Note: every value here is a machine-learned estimate of the named method's result; none was calculated or measured. Some random noise has been added.

According to surrogate DFT-HSE06, the Eb for neutral pair from neutral constituents (positive if bound) for vanadium on La's site next to Zn on Al's site in rhombohedral LaAlO3 (R-3c) equals 3.88 eV.
For Br on As's site next to Sn on Ga's site in CuAu-I ordered InGaAs2 (P-4m2, an ordered alloy), the binding energy (positive if they attract) (between neutral defects) at the surrogate DFT-HSE06 level of theory is 0.5 eV.
Our surrogate DFT-HSE06 estimate of the complex binding energy for neutral pair from neutral constituents (energy cost of separating the pair) for Li on Be's site next to interstitial Ag in wurtzite BeO (P63mc) is 8.30 eV.
Our surrogate DFT-HSE06 estimate of the binding energy (positive if they attract) (between neutral defects) for a P(Te)-Zn(i) pair in CdTe is about 1.6 eV.
With surrogate DFT-HSE06, the pairing energy (neutral defects, energy released on pairing) for a defect pair of a Mo dopant on a Si site and a Na dopant on a Si site (MoSi–NaSi) in 4H-SiC is about 1.58 eV.
At the surrogate DFT-HSE06 level, the association energy (neutral pair from neutral constituents, > 0 is attractive) for vanadium on Cd's site next to interstitial N in zinc-blende CdTe (F-43m) is about 4.0 eV.
What does surrogate DFT-HSE06 give for the binding energy of the Ru adatom paired with substitutional Ge on the W site at nearest-neighbour distance in WS2 monolayer (remark: all defects neutral)? about 3.97 eV.
[surrogate DFT-HSE06] The binding energy E$_{b}$ for neutral defects (isolated defects minus complex) for a Fe interstitial defect paired with a N interstitial defect in alpha-Al$_{2}$O$_{3}$ (R$\bar{3}$c, No. 167) is about 5.41 eV.
The E_bind (positive = bound) for neutral defects that surrogate DFT-HSE06 assigns to a C(Cd)-Nᵢ pair in CdTe (cadmium telluride) is 3.9 eV.
Evaluating the binding energy (positive if bound) for neutral defects for interstitial Na next to interstitial W in ceria (CeO2) (Fm-3m) with surrogate DFT-HSE06 gives 0.7 eV.
